compound	space group	case	theory	remark	result
triclinic C27H26O5S	P1	-	ML-r2SCAN meta-GGA	-	effective mass (holes) 14.9 mₑ
Ni3Sn4(100) covered by PtSn(10-10)	-	-	ML-r2SCAN+rVV10	this method failed a lab check	work of separation per unit area 2.32 J/m²
triclinic TlSr2InV2O10	P-1	neutral O vacancy, O-rich conditions	ML-B3LYP	-	formation enthalpy 1.72 eV
orthorhombic V3Co2Pt2 (001)	Cmmm	-	an ML model of the study of adsorption in HSE06 (starting from r2SCAN's structures)	-	E_ads(H) from HSE06 -0.58 eV